# Approximate values from a learned model for real and hypothetical materials (not first-principles results)

ML-r²SCAN gives Er2Ni12P7 (P-6) a ħω_p (max) of 2.85 eV.